Q: What does ML-DFT (LDA) give for the Ca2 Co1 Si3 Sr1 Zn2 (001) surface [Cmcm]?
A: The E<sub>vac</sub> − E<sub>F</sub> is 2.1 eV.

Q: What does ML-DFT-r2SCAN give for the α-FeSi<sub>2</sub>–GaAs(100) interface?
A: The interfacial energy is 1.9 J/m2.